Properties predicted by machine learning (not calculations).

* CuP (Cmmm): ML-r2SCAN predicted electronic band gap 0.00 eV